ML estimates for known or invented materials.

When Ba2Au6AlP (R-3m, #166) is calculated with ML-r2SCAN, the minimum plasma frequency is 2.88 eV.
When Lu2Zn2Bi2Sb2O13 (P2_1/c, #14) is calculated with ML-r2SCAN, the ionic dielectric constant is 22.1.